Surrogate-model predictions

{"formula": "h-BN", "case": "F-on-N substitution with the In-on-B substitution as its nearest neighbour", "xc": "estimated HSE06", "binding energy with the Fermi level at mid-gap [eV]": 2.97}
{"formula": "monoclinic ZrO2", "case": "interstitial F atom in the first coordination shell of the Zn_Zr substitutional defect", "xc": "ML-HSE06", "binding energy (positive if they attract) (between neutral defects) [eV]": 1.35}
{"formula": "4H-SiC", "case": "H_Si substitutional defect and S at a site normally held by C side by side", "xc": "ML-predicted HSE06", "remark": "shallow levels aren't counted", "+1/0 charge-state transition energy above the VBM [eV]": 0.71}
{"formula": "bixbyite In2O3", "sg": "Ia-3", "case": "Mg atom occupying an In site paired with Sc on the In site", "xc": "surrogate HSE06", "binding energy of the complex formed via Mg_In(0) + Sc_In(0) → Mg_In–Sc_In(0) [eV]": 0.18}
{"formula": "monoclinic HfO2", "sg": "P21/c", "case": "N atom occupying an O site paired with an extra, interstitial Co atom", "xc": "estimated HSE06", "binding energy associated with N_O(-1) + Co_i(0) → N_O–Co_i(-1) [eV]": 0.25}
{"formula": "α-GaN", "case": "interstitial Ga beside a Cl atom occupying a N site", "xc": "ML-HSE06", "neutral binding energy [eV]": 0.68}
{"formula": "β-Ga2O3", "case": "Se on O's site next to Ti on Ga's site", "xc": "ML-estimated HSE06", "reaction energy gain for Se_O(0) + Ti_Ga(+1) → Se_O–Ti_Ga(+1) [eV]": -0.17}
{"formula": "silicon", "case": "Au occupying one Si site adjacent to an interstitial Co atom", "xc": "ML-predicted HSE06", "energy gain upon Au_Si(-1) + Co_i(+1) → Au_Si–Co_i(0) [eV]": 1.04}
{"formula": "hexagonal La2O3", "case": "germanium in place of one lanthanum atom paired with scandium substituting for lanthanum", "xc": "surrogate HSE06", "remark": "shallow levels aren't counted", "location of ε(+2/+1) above the valence band edge [eV]": 0.58}
{"formula": "wurtzite AlN", "case": "single Li atom replacing Al paired with Cl at an interstitial site at nearest-neighbour distance", "xc": "ML-predicted HSE06", "remark": "shallow levels aren't counted", "(+2/+1) level measured from the valence band maximum [eV]": 0.11}
{"formula": "SiGe, ordered as zinc blende (the real alloy is random)", "case": "Se_Si substitution beside a Li_Si substitution", "xc": "ML-predicted HSE06", "binding energy (positive if they attract) (Li_Si(-1) + Se_Si(+1) → Li_Si–Se_Si(0)) [eV]": 1.3}
{"formula": "α-quartz SiO2", "case": "magnesium on the silicon site paired with a vacancy on the silicon site", "xc": "ML-HSE06", "remark": "shallow levels aren't counted", "-1/-2 level, VBM-referenced [eV]": 3.7}
{"formula": "SnO2", "sg": "P42/mnm", "case": "I migration by the interstitial mechanism, rutile, charge +1", "xc": "ML-estimated r2SCAN", "migration barrier [eV]": 0.59}
{"formula": "GaAs", "case": "interstitially diffusing Pd in the 0 charge state, zinc-blende", "xc": "surrogate HSE06", "migration barrier [eV]": 0.34}
{"formula": "α-Al2O3", "case": "interstitial Mn paired with a single Fe interstitial at nearest-neighbour distance", "xc": "surrogate HSE06", "stabilization energy of the pair in Fe_i(+3) + Mn_i(+3) → Fe_i–Mn_i(+6) [eV]": -2.32}
{"formula": "zircon-type HfSiO4", "case": "La on Si's site next to Sr on Hf's site", "xc": "ML-estimated HSE06", "remark": "shallow levels aren't counted", "transition level above valence band (-1/-2) [eV]": 1.64}
{"formula": "cubic Sc2O3", "case": "fluorine atom occupying an oxygen site paired with gallium in place of one oxygen atom", "xc": "ML-predicted HSE06", "remark": "shallow levels aren't counted", "+2/+1 level below the conduction band minimum [eV]": 2.88}
{"formula": "TiO2", "sg": "P42/mnm", "case": "Se migration by the interstitial mechanism, rutile, charge +6", "xc": "ML-r2SCAN", "hopping barrier for long-range diffusion [eV]": 1.16}
{"formula": "cuprite Cu2O", "case": "Be on Cu's site next to C on Cu's site", "xc": "ML-predicted HSE06", "binding energy (positive if they attract) (Be_Cu(+1) + C_Cu(+1) → Be_Cu–C_Cu(+2)) [eV]": 0.12}
{"formula": "cubic diamond (C)", "case": "first-neighbour pair formed by substitutional Ge on the C site and Nb substituting for C", "xc": "ML-estimated HSE06", "reaction energy gain for Ge_C(0) + Nb_C(+1) → Ge_C–Nb_C(+1) [eV]": -1.22}
{"formula": "ZnTe", "case": "mobile interstitial Ta in the -1 charge state, zinc-blende", "xc": "ML-predicted r2SCAN", "diffusion barrier [eV]": 1.34}
{"formula": "CaF2", "sg": "Fm-3m", "case": "Ag substituting for Ca next to In substituting for Ca", "xc": "surrogate HSE06", "binding energy (Fermi level at mid-gap) [eV]": 0.53}
{"formula": "ZrN", "sg": "Fm-3m", "case": "Ag_Zr-V_Zr pair, rock-salt", "xc": "estimated r2SCAN", "long-range migration barrier [eV]": 3.38}
{"formula": "GaSb", "sg": "F-43m", "case": "Cd_Ga-V_Ga pair in charge state -4, zinc-blende", "xc": "estimated HSE06", "long-range migration barrier [eV]": 2.08}